Estimated by a model fitted to DFT

C in Fd-3m, 0 state of Sr_C + V_C complex, diamond-cubic | ML-estimated HSE06 | energy barrier for diffusion (excluding formation): 9.07 eV
wurtzite AlN, vacant Al site beside a vacant Al site | ML-estimated HSE06 | pair binding energy at total charge -2: 0.53 eV
α-GaN, one Co atom in an interstitial position paired with C on the N sublattice at nearest-neighbour distance | ML-HSE06 (remark: shallow levels aren't counted) | energy of the +1/0 transition above the valence band top: 2.11 eV
monoclinic HfO2 in P21/c, O monovacancy next to K on the Hf sublattice | ML-predicted HSE06 | neutral binding energy: 7.28 eV